Machine-learning estimates, not calculations

compound; method; work of separation [J/m²]
Pm-3n Nb3Te(111) on Im-3m Nb(110); ML-r²SCAN+rVV10; 3.8